GaTeI7 [Pc] | ML-r²SCAN+rVV10 | electron effective mass m*: 1.80 m₀
VTiN [Pmn2_1] | ML-r²SCAN | bulk modulus B_0: 238 GPa